Learned estimates of DFT results:

ML-HSE06 hybrid DFT predicts that Na2HfF6 (space group P42/mnm) has an estimated energy band gap of 9.32 eV.
an ML model of a dielectric-dependent hybrid+SOC gives the interface of SrSnO3 with SrHf0.75Zr0.25O3 grown on KTaO3(001) (remark: this method failed a lab check) a valence band discontinuity ΔEv (positive if higher in SrSnO3) of -0.24 eV.
ML-r2SCAN meta-GGA gives ZrScNbAl2N6 (space group P-1) (remark: without LO-TO splitting) a highest optical phonon frequency at Γ of 787 1/cm.
ML-r2SCAN meta-GGA gives Tb2PdO4 (space group Cmce) a direction-averaged coefficient of linear thermal expansion (CLTE) at 300 K of 7.3 ppm/°C.